Calculated results with some random noise added

diamond-cubic C (space group #227), Cl hopping between interstitial positions, 1- charge state | approximate HSE06 (remark: The program warned of excitonic_instability at the lowest form or on the highest hop, so an electronic state may not be the lowest; At the highest saddle the closed shell isn't the lowest electronic state; If the spin changes on the way, to 2 unpaired electrons, the barrier in r2SCAN could be as low as 2.56 eV; If the spin changes on the way, to 2 unpaired electrons, the barrier in HSE06 could be as low as 2.89 eV) | migration barrier in all three dimensions 3.3 eV
AlN, Sn hopping between interstitial positions, 4+ charge state | approximate r2SCAN (remark: r2SCAN's barrier changed by -0.40 eV from the smaller supercell to the larger, so it may not be converged in the cell's size; In r2SCAN a form with the displaced host atom further from the guest, or the host further rearranged, lies up to 0.5 eV below the lowest compact form) | E_mig within the (0 0 1) plane 2.47 eV
Rh, F hopping between interstitial positions | approximate r2SCAN | migration barrier in all three dimensions 1.28 eV
AlAs, Zn hopping between interstitial positions, 2+ charge state | approximate r2SCAN | migration barrier in all three dimensions 1.03 eV
zircon-type HfSiO₄ (space group #141), P hopping between interstitial positions, 5+ charge state | approximate r2SCAN (remark: r2SCAN's barrier changed by -0.31 eV from the smaller supercell to the larger, so it may not be converged in the cell's size; In r2SCAN a form with the displaced host atom further from the guest, or the host further rearranged, lies up to 0.6 eV below the lowest compact form) | E_mig along [0 0 1] 1.48 eV
MgO, S hopping between interstitial positions, neutral charge state | approximate HSE06 | migration barrier in all three dimensions 1.12 eV
GaP (space group F-43m), B migration by the interstitial mechanism, zinc-blende, charge -1 | approximate HSE06 | migration barrier in all three dimensions 0.97 eV
θ-Al₂O₃ (space group #12), Sb hopping between interstitial positions, 5+ charge state | approximate r2SCAN | E_mig along [0 1 0] 2.51 eV
α-quartz SiO₂ (space group #154), Au hopping between interstitial positions, 1- charge state | approximate r2SCAN | E_mig along [0 0 1] 0.07 eV
Mo, diffusion of Mo-site Ru via Mo vacancies | approximate r2SCAN | migration barrier in all three dimensions 1.58 eV
BeO (space group P63mc), As migration by the interstitial mechanism, wurtzite, charge -1 | approximate HSE06 | migration barrier in all three dimensions 1.43 eV
Pt, B hopping between interstitial positions | approximate r2SCAN | migration barrier in all three dimensions 1.71 eV